We used a machine-learned model to estimate what the named method would give for every value below; these are not calculations or measurements. Some random noise has been added.

When ZnTiO3(0001) (ilmenite structure) coated with Ni(111), with 1.1e15 atoms/cm² of O at the boundary (remark: this method failed a lab check: a work of adhesion's change between two substrates) is treated with ML-estimated r2SCAN+rVV10, the relaxed work of separation is 0.6 J/m2.
What does ML-estimated r2SCAN give for the work of separation (relaxed separated slabs minus the joined interface, per unit area, with the impurity on its preferred side) of the interface between TiN(001) and Mo-ended CuAl2-type Mo2B(001) containing 0.38 ML of Mg (remark: not checked against measurements)? about 1.24 J/m2.
The ML-estimated r2SCAN prediction for the relaxed adhesion energy (work per area to split the interface, minimized over which surface keeps the impurity) of Zn(0001) in contact with Ti-ended Ti2AlC(0001) (211 MAX structure) across an interface containing Cl at 1/3 monolayer coverage (remark: not checked against measurements) is 0.1 J/m².
Note that the ML-estimated r2SCAN+rVV10 relaxed film-substrate work of separation for Re(0001)/monoclinic tungsten trioxide-type WO3(010) with 13.5 B atoms per square nanometre between film and substrate (remark: this method failed a lab check: a work of adhesion's change between two substrates) is 0.79 J/m2.
Note on an overlayer of Rh(111) on LiF(001) (rock salt structure) with an amount of C equivalent to 1/2 ML at the buried interface (remark: not checked against measurements): work of separation with ML-estimated r2SCAN is 0.1 J/m².
Estimated relaxed separation work for Ta(110) on HfO2(001) (tetragonal zirconia structure) with 3.9 atoms of Zr per square nanometre trapped beneath the film (remark: not checked against measurements) (ML-estimated r2SCAN): 1.2 J/m².
This section concerns the Y(0001)/ZrO2(001) (tetragonal zirconia structure) interface after the addition of Cl at 1.42 monolayer coverage (remark: this method failed a lab check: a work of adhesion's change between two substrates), whose relaxed work of separation in ML-estimated r2SCAN+rVV10 is 1.17 J/m2.
ML-estimated r2SCAN puts the impurity-modified work of separation for the Au(001)/In2O3(110) (bixbyite structure) stack with 12.4 atoms/nm² of H between the layers (remark: not checked against measurements) at 0.1 J/m².
The relaxed separation work (lower of the values for leaving the impurity on the film or on the substrate) that ML-estimated r2SCAN+rVV10 assigns to a film of Ir(111) on OsO2(110) (rutile structure) with Cl at a coverage of 0.20 ML at the interface (remark: this method has passed no lab check, and failed one on pairs that react) is 0.7 J/m².
ML-estimated r2SCAN+rVV10 predicts the relaxed film-substrate work of separation for W(110) on wurtzite-type ZnO(10-10) with N at 12.9 atoms per nm² where the two meet (remark: this method failed a lab check: a work of adhesion's change between two substrates) to be 1.32 J/m2.
Method: ML-estimated r2SCAN+rVV10; property: impurity-modified work of separation; structure: In(101) on V-ended aluminium diboride-type VB2(0001) with C at a coverage of 1 ML trapped beneath the film (remark: this method has passed no lab check, and failed one on pairs that react); value: 2.0 J/m².
